Estimated by a model fitted to DFT

Cmcm BaPd(010) on Pnma Ca3AsN(100) / surrogate r2SCAN+rVV10 (remark: this method failed a lab check: work of separation) / interface separation energy 0.66 J m-2
hexagonal Ta<sub>2</sub>AlC (0001) on tetragonal Hf<sub>3</sub>Ge<sub>2</sub> (100) / surrogate r2SCAN+rVV10 / interface separation energy 4.01 J m-2
tetragonal CoPt (101) on monoclinic TaSb<sub>2</sub> (20-1) / surrogate r2SCAN+rVV10 / interface separation energy 2.42 J m-2
fcc Pd (111) on cation-ordered rock-salt Li<sub>3</sub>NbO<sub>4</sub> (110) / surrogate r2SCAN+rVV10 (remark: this method failed a lab check: work of separation) / interface separation energy 0.95 J m-2
orthorhombic V<sub>6</sub>Si<sub>5</sub> (011) on orthorhombic Ti<sub>3</sub>B<sub>4</sub> (001) / surrogate r2SCAN+rVV10 / interface separation energy 3.61 J m-2
hexagonal Ti (10-10) on hexagonal Ni<sub>3</sub>N (10-11) / surrogate r2SCAN+rVV10 / interface separation energy 5.51 J m-2
Fm-3m CrN(100) on Fm-3m KH(110) / surrogate r2SCAN+rVV10 / interface separation energy 0.75 J m-2
fcc Cu (110) on L12 VRh<sub>3</sub> (111) / surrogate r2SCAN+rVV10 / interface separation energy 3.57 J m-2
tetragonal FePt (001) on monoclinic Ni<sub>3</sub>Sn<sub>4</sub> (20-1) / surrogate r2SCAN+rVV10 / interface separation energy 3.49 J m-2
tetragonal Ti<sub>5</sub>Se<sub>4</sub> (100) on hexagonal SrPd<sub>5</sub> (0001) / surrogate r2SCAN+rVV10 / interface separation energy 2.04 J m-2
trigonal Ti<sub>3</sub>O (0001) on cubic VH<sub>2</sub> (111) / surrogate r2SCAN+rVV10 / interface separation energy 4.22 J m-2
tetragonal Bi<sub>2</sub>OS<sub>2</sub> (001) on tetragonal GeO<sub>2</sub> (100) / surrogate r2SCAN+rVV10 / interface separation energy 0.42 J m-2